Calculated results with some random noise added

| Compound | System | Theory | Result |
|---|---|---|---|
| baddeleyite-type HfO2 | defect pair of a substitutional Y impurity at the Hf site and a substitutional Sc impurity at the Hf site (Y_Hf–Sc_Hf) | approximate HSE06 | association energy (neutral pair from neutral constituents, energy released on pairing) 1.29 eV |
| 4H-SiC | defect pair of a Si antisite on the C site and a Si antisite on the C site (Si_C–Si_C) | approximate HSE06 | association energy (Si_C× + Si_C× -> (Si_C-Si_C)×, energy released on pairing) 0.25 eV |
| corundum (Al2O3) | defect pair of H at an interstitial site and a substitutional La impurity at the Al site (H_i–La_Al) | approximate HSE06 | association energy (La_Al× + H_i• -> (La_Al-H_i)•, energy released on pairing) 0.61 eV |